Estimates, from a fitted model

Parameter used for AlF6HgNa — ML-estimated optical refractive index: 1.5
Parameter used for SrV3FeNi2O12 — ML-estimated optical refractive index: 2.1
Parameter used for MnH4(BrO)2 — ML-estimated optical refractive index: 1.7